GaCo<sub>2</sub>Ta<sub>2</sub>Ge (No. 115); ML-r²SCAN, from the Fermi surface; mean plasma frequency 2.91 eV
AuRb<sub>4</sub>S (No. 166); ML-r²SCAN+rVV10; plasma frequency 1.71 eV
RhNi<sub>3</sub>SrC (No. 191); ML-DFT-r2SCAN; plasma frequency 2.86 eV
Co<sub>2</sub>MgLa<sub>2</sub> (No. 65); ML-DFT-r2SCAN; plasma frequency 2.28 eV
CdSc<sub>2</sub>P (No. 63); ML-DFT-r2SCAN; plasma frequency 2.93 eV
SnGaZn<sub>4</sub>La<sub>16</sub> (No. 123); ML-DFT-r2SCAN; plasma frequency 2.65 eV
Ga<sub>4</sub>PdV<sub>3</sub> (No. 47); ML-DFT-r2SCAN; plasma frequency 2.72 eV
Sn<sub>4</sub>W<sub>3</sub> (No. 166); ML-DFT-r2SCAN; plasma frequency 3.90 eV
Y2Ni2In3 (C2/m); ML-DFT-r2SCAN; plasma frequency 3.82 eV
InCuLu (No. 194); ML-DFT-r2SCAN; plasma frequency 5.38 eV
Zr6Cr2BiAs4P3 (Cmmm); ML-DFT-r2SCAN; plasma frequency 2.46 eV
AgCa<sub>2</sub>Si<sub>3</sub> (No. 69); ML-DFT-r2SCAN; plasma frequency 1.85 eV